ML-r²SCAN with HSE06 band edges predicts that a N_O center in monoclinic In7GaO12 [C2/c, #15] (in the growth that favours it most) (remark: further charges may be stable) has a formation energy with Fermi level in mid gap of 2.8 eV.
ML-r²SCAN+rVV10 with HSE06 band edges predicts that a Li_Bi center in monoclinic CsBiS2 [Pc, #7] (in the growth that favours it most) (remark: further charges may be stable) has a formation energy with Fermi level in mid gap of 0.9 eV.
ML-r²SCAN with HSE06 band edges predicts that Mg on Mo's site in MgMoO4 [R-3] (in the growth that favours it most) (remark: further charges may be stable) has a formation energy with Fermi level in mid gap of 5.8 eV.
ML-r²SCAN with HSE06 band edges predicts that a Na_S center in orthorhombic NaBiS2 (sodium bismuth disulfide) [Fdd2, #43] (in the growth that favours it most) (remark: further charges may be stable) has a formation energy with Fermi level in mid gap of 1.1 eV.